{"compound": "Ag6Pd3Br8Cl4", "space_group": "Cm", "method": "ML-r2SCAN+rVV10", "hole DOS mass mdh [mₑ]": 2.87}